Output of a DFT surrogate for known or invented materials

Sb6OP [No. 155], neutral P vacancy, at the P-rich extreme; ML-r2SCAN; change of net moment: 0.01 μB
La3Ga2Zn2Ge4 [No. 71], neutral Ga vacancy, at the Ga-rich extreme; ML-r2SCAN; change of net moment: -0.01 μB